Estimated by a model fitted to DFT

We ran ML-estimated HSE06 on ruthenium diffusing interstitially in zincblende ZnS (F-43m, #216) (2+ charge state) and found that its migration barrier is 1.28 eV.

We ran ML-predicted HSE06 on copper diffusing interstitially in wurtzite GaN (P6₃mc, #186) (2+ charge state) and found that its migration barrier is 0.83 eV.

When Br migration by the vacancy mechanism in CaF2 (Fm-3m) (fluorite-type, on F's site, paired with a vacancy of F, charge -1) is calculated with surrogate r2SCAN, the migration barrier is 2.94 eV.

We ran surrogate HSE06 on diffusion of arsenic-site fluorine via arsenic vacancies in ordered zincblende GaInAs₂ (P-4m2, #115) (3+ charge state) and found that its migration barrier is 2.2 eV.

When carbon diffusing interstitially in β-Si₃N₄ (P6₃/m, #176) (neutral charge state) is calculated with estimated HSE06, the migration barrier is 1.14 eV.

We ran ML-estimated r2SCAN on phosphorus diffusing interstitially in zircon-type HfSiO₄ (I4₁/amd, #141) (3+ charge state) and found that its migration barrier is 2.04 eV.

We ran ML-estimated r2SCAN on zirconium diffusing interstitially in hexagonal La₂O₃ (P-3m1, #164) (2+ charge state) and found that its migration barrier is 1.68 eV.

When yttrium diffusing interstitially in zincblende CdTe (F-43m, #216) (3+ charge state) is calculated with ML-predicted HSE06, the migration barrier is 1.25 eV.

When Si migration by the interstitial mechanism in Ge (Fd-3m) (diamond-cubic, charge 0) is calculated with estimated HSE06, the migration barrier is 0.76 eV.

When arsenic diffusing interstitially in zircon-type ZrSiO₄ (I4₁/amd, #141) (5+ charge state) is calculated with ML-r2SCAN, the migration barrier is 1.38 eV.

We ran ML-r2SCAN on diffusion of copper-site lithium via copper vacancies in fcc Cu (Fm-3m, #225) and found that its migration barrier is 0.69 eV.

When bromine diffusing interstitially in tetragonal SnO (P4/nmm, #129) (1+ charge state) is calculated with surrogate r2SCAN, the migration barrier is 0.77 eV.

We ran estimated r2SCAN on Fe migration by the interstitial mechanism in Sc2O3 (Ia-3) (bixbyite, charge +2) and found that its migration barrier is 1.39 eV.

When N migration by the vacancy mechanism in Si (Fd-3m) (diamond-cubic, on Si's site, paired with a vacancy of Si, charge -2) is calculated with surrogate r2SCAN, the migration barrier is 2.7 eV.

We ran ML-predicted HSE06 on zirconium diffusing interstitially in zincblende ZnSe (F-43m, #216) (2+ charge state) and found that its migration barrier is 1.42 eV.

We ran estimated r2SCAN on As migration by the interstitial mechanism in YF3 (Pnma) (orthorhombic, charge +3) and found that its migration barrier is 1.66 eV.